Estimates, from a fitted model

ML-estimated band gap [eV]:
LiSi₂MoAs₂P₃, 0.79
Cs₃.₈₄Rb₀.₁₆CuSb₂Cl₁₂, 1.2
CaMnTeO₆ (No. 163), 2.4
Rb₂Gd(PO₄)₂, 6.4
H₆Au₆NO₆, 2.2
Sn0.93Y0.07O2, 4.0
HgI₀.₉₉In₀.₀₁, 2.2
Li₃Zn₁.₉Ni₀.₁SbO₆, 3.9